Surrogate-model predictions

Crystal & Theory & Remark & Interfacial work of separation [J m-2] \\
\hline
Au (111)–CaO (001) interface & ML-estimated r2SCAN+rVV10 & this method failed a lab check: a work of adhesion's change between two substrates & 0.83 \\
LuPd (100) (Pm-3m) deposited on La$_{2}$SiO$_{5}$ (10-1) (P2$_{1}$/c) & ML-estimated r2SCAN+rVV10 & this method failed a lab check: work of separation & 1.28 \\
Cs$_{2}$Se$_{3}$ (010) (Cmc2$_{1}$) deposited on SrCN$_{2}$ (01-12) (R-3m) & ML-estimated r2SCAN+rVV10 & - & 0.26 \\
BaPd (010) (Cmcm) deposited on CuBS$_{2}$ (110) (I-42d) & ML-estimated r2SCAN+rVV10 & this method failed a lab check: work of separation & 1.12 \\
Pnma Fe3C(010) on Im-3m W(110) & ML-estimated r2SCAN+rVV10 & - & 5.57 \\
Pm-3m CuAu3(100) on P-4m2 AlInAs2(001) [zincblende (100)] & ML-estimated r2SCAN+rVV10 & this method failed a lab check: work of separation & 1.72 \\
MnPt (001) (P4/mmm) deposited on WN (0001) (P-6m2) & ML-estimated r2SCAN+rVV10 & - & 5.22 \\
Fm-3m Pt(111) on Fd-3m LuRh2(110) & ML-estimated r2SCAN+rVV10 & - & 4.41 \\
SrS$_{2}$ (001) (I4/mcm) deposited on SiC (100) (F-43m) & ML-estimated r2SCAN+rVV10 & - & 3.87 \\
BaNbO$_{3}$ (100) (Pm-3m) deposited on Na (100) (Im-3m) & ML-estimated r2SCAN+rVV10 & - & 1.01 \\
P4/mmm MnIr(112) on P63/mmc Pt2B(0001) & ML-estimated r2SCAN+rVV10 & - & 3.89 \\
Zr (0001) (P6$_{3}$/mmc) deposited on TbMg (100) (Pm-3m) & ML-estimated r2SCAN+rVV10 & - & 2.67 \\